Surrogate-model predictions

According to ML-HSE06, the P-Te pair (PO–TeO) in monoclinic zirconium oxide has a binding energy (positive = bound) for P(O)′ + Te(O)′ → (P(O)-Te(O))′′ of 0.55 eV.